Estimates, from a fitted model

# ML-estimated enthalpy of formation from the elements [eV/atom]; ML-estimated atomic volume [Å³]
orthorhombic URb₂S₄ (space group Pccn, #56) is -1.56 30.2
UAg₄ is 0.03 19.54
UHg₃Sb₃Ru₃ is -0.28 20.6
SrPuO3 is -3.45 15.48
Li2U2Se7 is -1.29 23.6
SnU₃ is -0.17 23.6
ThSi₃Bi₄O₁₄ is -2.42 14.31
ThP₂ is -1.24 21.5
Ga₂USb₂As₂ is -0.51 23.9
K4NpO5 is -2.39 17.87
U₂SiNa₄O₁₀ is -2.91 13.94
monoclinic protactinium pentafluoride (space group C2/c, #15) is -3.88 15.06
Ag₂UO₄ is -1.97 14.49
ThAl1.93Zn1.07 is -0.43 20.8
Al₁₈Np₂Mg₃ is -0.18 18.45
As₄U is -0.54 20.8